Estimates from a network trained on simulations for materials that may not exist (not simulated directly).

ML-r2SCAN+rVV10 with HSE06 band edges run on 1L WSSe (S side down) supported on Mg(0001) (remark: this method failed a lab check) finished: electron barrier height = 0.34 eV
ML-r2SCAN with HSE06 band edges run on Hf2Tl6P4Se9S12 (space group P1), interstitial Se, in the growth that favours it most (remark: further charges may be stable) finished: ΔHf (EF = E_VBM + Eg/2) = 0.73 eV